Machine-learning estimates, not calculations

Within surrogate DFT-HSE06, a Ni-on-C substitution neighboring a vanadium-on-Si substitution in 4H-silicon carbide is found to have a binding energy (positive if they attract) (between neutral defects) of 1.41 eV.
The Al<sub>Hf</sub>–F<sub>i</sub> complex in ferroelectric orthorhombic hafnium oxide was studied in estimated DFT-HSE06, where its binding energy (positive if they attract) (Al_Hf(0) + F_i(0) → Al_Hf–F_i(0)) equals 1.5 eV.